To the reader: each result here is what a machine-learned model estimates the named functional would give, not a calculation or measurement. Some random noise has been added.

Note that the estimated r²SCAN+rVV10 work of separation for a film of TiN(001) on Ti-terminated TiB₂(0001) with 8.4e14 atoms/cm² of carbon at the interface (remark: this method has passed no lab check, and failed one on pairs that react) is about 1.97 J/m2.
For a system consisting of a film of Sb(0001) on B-terminated ScB₂(112̄1) with fluorine at a coverage of 2.00 ML at the interface (remark: this method has passed no lab check, and failed one on pairs that react), the estimated r²SCAN+rVV10 separation energy per unit area (after relaxation, impurity kept on the side that minimizes the energy) is 0.45 J/m2.
Method: estimated DFT-r2SCAN; property: separation energy per unit area (after relaxation, impurity kept on the side that minimizes the energy); structure: C54-structured TiSi₂(111) coated with CoAl(110), with 7.8 atoms of sulfur per square nanometre at the boundary (remark: not checked against measurements); value: about 0.8 J/m2.
Our estimated DFT-r2SCAN estimate of the relaxed work of separation for Zn(0001) in contact with MoSi₂(110) across an interface containing 7.1 atoms of nitrogen per square nanometre (remark: not checked against measurements) is about 0.81 J/m2.
With the estimated r²SCAN+rVV10 functional, the work of separation for the Al(111)/β-silicon nitride-structured Si₃N₄(101̄0) junction incorporating manganese at 0.43 monolayer coverage (remark: this method failed its lab check) works out to 2.8 J/m2.
With the estimated DFT-r2SCAN functional, the relaxed separation energy per unit area for In(101)/VB(111) with 9.2e14 atoms/cm² of silicon between film and substrate (remark: not checked against measurements) works out to 0.87 J/m2.
Applied to Mo(110) on TaN-terminated Ta₂N(101̄1) with 9.2 atoms of boron per square nanometre where the two meet (remark: not checked against measurements), estimated DFT-r2SCAN gives the work of separation after relaxation as about 3.6 J/m2.
Next is Sb(0001) in contact with Mo-terminated Mo₃Si(001) across an interface containing 5.3 atoms of sulfur per square nanometre (remark: not checked against measurements), where estimated DFT-r2SCAN puts the relaxed work of separation (impurity left on the energetically preferred surface) at 0.27 J/m2.
For a film of W(110) on LaAlO₃(112̄0) with 9.9 atoms/nm² of boron at the interface (remark: not checked against measurements), estimated DFT-r2SCAN gives the interfacial work of separation (both surfaces relaxed, impurity retained by the one that binds it more strongly) as about 1.77 J/m2.
In estimated DFT-r2SCAN, the relaxed interfacial work of separation associated with Ru(0001) on MgO(110) with 1.0e15 atoms/cm² of boron trapped beneath the film (remark: not checked against measurements) is 3.05 J/m2.
Next is the Rh(001)/Ti₂N(111) junction incorporating 8.6 atoms/nm² of nitrogen (remark: not checked against measurements), where estimated DFT-r2SCAN puts the relaxed interfacial work of separation at 1.9 J/m2.
For the La(001)-on-Nb₂C(011̄1) interface carrying nitrogen at 0.50 monolayer coverage (remark: not checked against measurements), the estimated DFT-r2SCAN relaxed work of separation (impurity left on the energetically preferred surface) is about 1.9 J/m2.
The relaxed work of separation for AgMg(110) on baddeleyite-structured ZrO₂(111) with 12.1 atoms of fluorine per square nanometre between them (remark: this method failed a lab check: a work of adhesion's change between two substrates), according to estimated r²SCAN+rVV10, is 1.3 J/m2.
Estimated DFT-r2SCAN relaxed work of separation (impurity left on the energetically preferred surface) for an interface holding an amount of carbon equivalent to 0.12 ML between Rh(001) and ScPO₄(100) (remark: not checked against measurements): 0.4 J/m2.
For the Zn(0001)/AlF₃(112̄0) stack with chlorine at 5.1 atoms per nm² between the layers (remark: not checked against measurements), the relaxed separation work (lower of the values for leaving the impurity on the film or on the substrate) at the estimated DFT-r2SCAN level of theory is about 0.4 J/m2.
Within estimated DFT-r2SCAN, the relaxed separation work for the In(101)-on-tetragonal zirconia-structured HfO₂(101) interface carrying 1.2e15 atoms/cm² of fluorine (remark: not checked against measurements) comes to 0.9 J/m2.
In the estimated r²SCAN+rVV10 description of the Pt(001)-on-IrO₂(100) interface carrying nitrogen at a dose of 1.1e15 cm^-2 (remark: this method has passed no lab check, and failed one on pairs that react), the relaxed separation work is about 0.42 J/m2.
